Properties predicted by machine learning for materials that may not exist (not simulated directly)

When ZnMgLa4 [P4/mmm, #123] is calculated with ML-r2SCAN, the energy of cohesion is 3.3 eV atom⁻¹.
When Be4HgSe5 [P3m1, #156] is calculated with ML-r2SCAN+rVV10, the elastic constant C13 is 38 GPa.
We ran ML-r2SCAN+rVV10 on Gd3H6BrCl2 [C2] (at 300 K) and found that its frequency below which phonons contribute 50% of κL is 54 1/cm.
When TlHS2 [R3m, #160] is calculated with ML-r2SCAN+rVV10 shifted to the HSE06 gap, the Δn(λ → ∞) is 0.25.
We ran ML-r2SCAN on CoMnY [Pnma, #62] and found that its reflectance at a wavelength of 450 nm is 53 %.
We ran ML-r2SCAN on TiRhPtIn [R-3m] and found that its imaginary part of the interband dielectric function at 1 eV is 31.
When Ag5MgZn [I-4m2, #119] is calculated with ML-r2SCAN, the bulk modulus is 91 GPa.
We ran ML-r2SCAN on IrInMgY5Ca2 [P-6m2, #187] and found that its optical dielectric constant (real part, 633 nm) is -4.